crystal; space group; theory; negative of the ratio of the real to the imaginary part of the permittivity at 633 nm
Y2NbZn6Ru2O; Cmcm; ML-r²SCAN; 0.1
PdFeAg2; R3m; ML-r²SCAN; 0.7
YNi6Ga6; Immm; ML-r²SCAN; 0.3
Ba2Ga2Cr; Immm; ML-r²SCAN; 0.1
La5MgZn4; P4/mmm; ML-r²SCAN; 0.3
Mg6Ni5Rh; Cmmm; ML-r²SCAN; 0.7
ZrPd2Co2; I4/mmm; ML-r²SCAN; 0.1
Sc5Mg4Ru4; I4/m; ML-r²SCAN; 0.1
IrNi3Te8; C2/m; ML-r2SCAN+rVV10; 0.3
Zn5Pd4Au; I41/amd; ML-r²SCAN; 1.4
Y2Au4Ga3Ge; P-4m2; ML-r²SCAN; 0.3
BaAuAl2; R-3m; ML-r²SCAN; 0.1
Y3ScAu4; P4/mmm; ML-r²SCAN; 0.6
BaW2Ga6; Immm; ML-r²SCAN; 0.0
Ca2Dy2Y2Nb3W3; P-42_1m; ML-r²SCAN; 0.1
CuNiPd; Pmmn; ML-r²SCAN; 0.6